# Approximate values from a learned model (not first-principles results)

Si36B2C33O [No. 157], interstitial O
functional: ML-r2SCAN with HSE06 band edges
remark: further charges may be stable
acceptor ionization energy (−1/0): 1.71 eV

Ag3CoF7 [No. 166]
functional: ML-r2SCAN+U
E_form: -1.56 eV atom⁻¹

Bi2Al4O9(010) [Pbam] covered by Mg2Si(111) [Fm-3m], coincidence cell 4
functional: ML-r2SCAN+rVV10 with HSE06 band edges
band offset VBM(film) − VBM(substrate): 3.25 eV

HfRh2Sn2 [No. 139]
functional: ML-r2SCAN meta-GGA
shear modulus: 33.4 GPa

K10Rb2Li3Tl3Ag2Cl20 [C2]
functional: ML-r2SCAN+rVV10
hole eff. mass: 5.4 m₀

non-crystalline Hf0.5Ta0.42K0.08O2.09
functional: ML-r2SCAN+rVV10
remark: a learned potential made the glass
formation energy: -3.37 eV atom⁻¹

amorphous Ti38Nb23Sr22Zr17 oxide
functional: ML-r2SCAN meta-GGA
remark: a learned potential made the glass
static dielectric constant: 21.8

RhO2 on Si(001), with segregated Hf
functional: ML-r2SCAN meta-GGA
interface energy: -4.99 J/m^2

Np3TiO3(102) [No. 38]
functional: an ML model of the study of adsorption in HSE06 (starting from r2SCAN's structures)
adsorption energy E_ads of CO calculated with the HSE06 hybrid functional: -2.34 eV

LiBiSe2 [No. 166], substitutional Nb impurity at the Bi site
functional: ML-r2SCAN with HSE06 band edges
remark: further charges may be stable
acceptor ionization energy (−1/0): 1.29 eV

Rh(001) on ZrO2(001) (baddeleyite structure)
functional: ML-r2SCAN+rVV10 with HSE06 band edges
n-type barrier height: 1.76 eV

2L-Pt2Ga2S5
functional: ML-r2SCAN+rVV10
remark: this method failed a lab check
W_sep: 0.340 J/m^2

GaMgGeO4 [No. 63]
functional: ML-r2SCAN+U
electronic dielectric constant: 3.64

Ba3CrTi2O9 [No. 1]
functional: ML-r2SCAN+U
hole eff. mass: 4.6 m₀

SrZr/amorphous HfO2
functional: ML-r2SCAN meta-GGA
remark: a learned potential made the glass; this method failed a lab check
effective metal work function: 3.25 eV

crystalline Zr3TiN4/amorphous HfSiO4, with 4.5 O/nm² at the interface
functional: ML-r2SCAN meta-GGA
remark: a learned potential made the glass; this method failed a lab check
effective metal work function: 4.63 eV

interface of InAs with ZnMgTe (Zn content 75%) (substrate: GaSb(001))
functional: ML-HSE06 + spin-orbit coupling
remark: this method failed a lab check
band offset VBM(first layer) − VBM(second layer): 0.24 eV

solid solution of lithium in ruthenium at a temperature of 600 K
functional: ML-r2SCAN meta-GGA
free energy of grain boundary segregation: -0.51 eV

Ta2NbCu3F24 [No. 11]
functional: ML-r2SCAN+rVV10
average electron effective mass: 8.7 m₀

WSi2(001) [I4/mmm]/MgTe2(100) [Pa-3]
functional: ML-r2SCAN+rVV10
remark: this method failed a lab check
ideal work of separation: 1.06 J/m^2

HfSn15O32 [No. 69]
functional: ML-r2SCAN meta-GGA
clamped-ion permittivity ε_∞ computed with the r2SCAN functional: 4.14

Hf7SiO16(111) [No. 2], from the bulk band edges
functional: ML-r2SCAN meta-GGA
E_vac − E_VBM: 7.31 eV

MgAg3Al3 [R-3]
functional: ML-r2SCAN meta-GGA
compression modulus: 86 GPa

Li3InN2(010) [No. 64]
functional: ML-r2SCAN meta-GGA
E_vac − E_VBM: 3.77 eV